# Estimates from a network trained on simulations (not first-principles results)

With ML-DFT-r2SCAN, we obtain for a (10-13)-oriented surface of trigonal SrGaSn (space group P3m1, No. 156) a vacuum work function of 3.59 eV.
Calculations on 1L GeS contacted by HfTe2 with ML-r2SCAN+rVV10 yield an ideal work of separation (unrelaxed) of 0.27 J m⁻².
With ML-r2SCAN+rVV10 with HSE06 band edges, we obtain for tetragonal Ga2Te5 (101) on a tetragonal Mg2NF (101) substrate a band offset VBM(film) − VBM(substrate) of 0.71 eV.
With ML-DFT-r2SCAN, we obtain for amorphous Ni50N43Ti7 (remark: a learned potential made the glass) a mass density of 5.91 g/cc.
Calculations on 1L SnS contacted by Nb2CS2 with ML-r2SCAN+rVV10 with HSE06 band edges (remark: this method failed a lab check) yield an electron injection barrier of 1.90 eV.
With ML-DFT-HSE06, we obtain for orthorhombic LaDyO3 (space group Ibca, No. 73) a static dielectric constant ε0 of 16.0.
Calculations on a (100)-oriented surface of monoclinic Mg3V3CdGe6O22 (space group C2/c, No. 15) with ML-DFT-r2SCAN yield a surface energy per unit area of 0.92 J m⁻².
With ML-DFT-r2SCAN, we obtain for Ba2MgSnO5 (space group Cmc21) an electron effective mass m* of 0.42 mₑ.